Surrogate-model predictions for possibly hypothetical materials (not first-principles results):

A neutral selenium vacancy (V_{Se}) in tetragonal ordered LaBiTe0.75Se2.25 (P42/mmc) (selenium-rich environment) was studied in ML-r²SCAN, where its defect formation enthalpy ΔHf equals 2.0 eV.

Within ML-r²SCAN, a neutral niobium vacancy (V_{Nb}) in monoclinic ferric niobate (FeNbO4) (P2/c) (niobium-rich environment) is found to have a defect formation enthalpy ΔHf of 14.1 eV.

Within ML-r²SCAN, a neutral phosphorus vacancy (V_{P}) in trigonal Li3B3As3P (P3) (phosphorus-rich environment) is found to have a defect formation enthalpy ΔHf of 4.0 eV.

Within ML-r²SCAN, a neutral oxygen vacancy (V_{O}) in trigonal SnGaLuO3 (P-3m1) (oxygen-rich environment) is found to have a defect formation enthalpy ΔHf of 4.7 eV.